Estimates for ideal, clean interfaces

estimated r2SCAN+rVV10 predicts that Ti(0001) bonded to TiB(101) (FeB structure) (remark: this method has passed no lab check, and failed one on pairs that react) has a work of separation (WoS) of 5.16 J/m^2.

estimated r2SCAN+rVV10 gives LaZn(110) grown on SiTe2(01-11) a work of interfacial separation of 2.01 J/m^2.

estimated r2SCAN+rVV10 predicts that hexagonal Co(10-10) grown on Sr2Sn(001) (remark: this method failed a lab check: work of separation) has a work of interfacial separation of 1.97 J/m^2.

estimated r2SCAN+rVV10 gives TiIr3(111) grown on ThTe(110) a work of interfacial separation of 3.24 J/m^2.

estimated r2SCAN+rVV10 predicts that P21/c Co2Al9(101) on P63/mmc CaIn2P2(0001) (remark: this method failed a lab check: work of separation) has a work of interfacial separation of 1.83 J/m^2.

estimated r2SCAN+rVV10 predicts that LaZn5(10-10) grown on ZnGeP2(101) (remark: this method failed a lab check: work of separation) has a work of interfacial separation of 2.15 J/m^2.

estimated r2SCAN+rVV10 gives SrTl(111) grown on KAgO(101) (remark: this method failed a lab check: work of separation) a work of interfacial separation of 0.85 J/m^2.

estimated r2SCAN+rVV10 gives Nb(110) bonded to Y-terminated YB2(11−21) (aluminium diboride structure) (remark: this method has passed no lab check, and failed one on pairs that react) a work of separation (WoS) of 2.2 J/m^2.

estimated r2SCAN+rVV10 predicts that MgIn2S4(100) grown on K2S(110) has a work of interfacial separation of 0.64 J/m^2.

estimated r2SCAN+rVV10 predicts that Ni(100) grown on SiS2(110) (remark: this method failed a lab check: work of separation) has a work of interfacial separation of 1.35 J/m^2.

estimated r2SCAN+rVV10 gives Pt3Ge(112) grown on IrO2(100) a work of interfacial separation of 2.33 J/m^2.

estimated r2SCAN+rVV10 gives MoP2(010) grown on TbTe(100) a work of interfacial separation of 1.37 J/m^2.

estimated r2SCAN+rVV10 predicts that Au(001) bonded to BaO-terminated BaTiO3(001) (cubic perovskite structure) (remark: this method failed a lab check: a work of adhesion's change between two substrates) has a work of separation (WoS) of 0.76 J/m^2.

estimated r2SCAN+rVV10 gives Ir(100) grown on Zr2Ni(211) a work of interfacial separation of 6.12 J/m^2.

estimated r2SCAN+rVV10 gives tetragonal MoO2(101) grown on NbSi2(0001) a work of interfacial separation of 2.55 J/m^2.

estimated r2SCAN+rVV10 gives hexagonal Co(0001) grown on Cu2HgSiSe4(010) (remark: this method failed a lab check: work of separation) a work of interfacial separation of 1.56 J/m^2.

estimated r2SCAN+rVV10 gives Ir(001) bonded to MoC(10−10) (tungsten carbide structure) (remark: this method has passed no lab check, and failed one on pairs that react) a work of separation (WoS) of 5.35 J/m^2.

estimated r2SCAN+rVV10 predicts that cubic C(111) grown on InBr(110) has a work of interfacial separation of 1.18 J/m^2.

estimated r2SCAN+rVV10 predicts that Co2MnSn(100) grown on Y3Ge5(001) has a work of interfacial separation of 3.98 J/m^2.

estimated r2SCAN+rVV10 gives Au(001) on YAlO3(100) (orthorhombic perovskite structure) (remark: this method failed a lab check: a work of adhesion's change between two substrates) a work of separation (WoS) of 1.01 J/m^2.

estimated r2SCAN+rVV10 predicts that ThNi2(10-11) grown on Ti2O3(11-20) has a work of interfacial separation of 2.06 J/m^2.

estimated r2SCAN+rVV10 predicts that V(110) on N-ended Ti3AlN(111) (antiperovskite structure) (remark: this method has passed no lab check, and failed one on pairs that react) has a work of separation (WoS) of 5.06 J/m^2.

estimated r2SCAN+rVV10 predicts that fcc Co(100) grown on LaP(100) (remark: this method failed a lab check: work of separation) has a work of interfacial separation of 2.22 J/m^2.

estimated r2SCAN+rVV10 gives Ce(001) bonded to MgF2(101) (rutile structure) (remark: this method failed a lab check: a work of adhesion's change between two substrates) a work of separation (WoS) of 0.78 J/m^2.